# Output of a DFT surrogate (not simulated directly)

ordered ZrGe0.25Si0.75 (Pmm2, No. 25) by ML-DFT (r2SCAN) -> unscreened Drude plasma energy 2.99 eV